Rough figures, taken from calculations and perturbed at random

According to approximate DFT-HSE06, Y on Hf's site next to interstitial F in monoclinic HfO2 (P21/c) (remark: Y_Hf–F_i(+1) can rearrange into a lower defect; Y_Hf–F_i(+1) is lower with its parts further apart; the host may rearrange around Y_Hf–F_i(+1); a lower state of Y_Hf–F_i(+1) may be missing; Y_Hf–F_i can rearrange into a lower defect; F_i(+1) can rearrange into a lower defect; F_i can rearrange into a lower defect) has a binding energy Eb (isolated defects minus complex) for (Y_Hf-F_i)^{1+} formed from Y_Hf^{0} + F_i^{1+} of 1.12 eV.